Rough figures, taken from calculations and perturbed at random

Calculations on the (C<sub>Al</sub> + Zn<sub>Al</sub>) complex in α-Al<sub>2</sub>O<sub>3</sub> with approximate HSE06 yield a transition level above valence band (0/-1) of 5.44 eV.